# A fitted model's guesses for known or invented materials (not simulated directly)

We ran ML-r2SCAN on monoclinic Ba2 Bi1 Cu6 Sb3 [C2/m, No. 12] and found that its ε_2^inter(3 eV) is 12.5.

When SrPd3Al5 [P-6m2] is calculated with ML-r2SCAN, the opaque-surface solar absorptance α_sol is 30.0 %.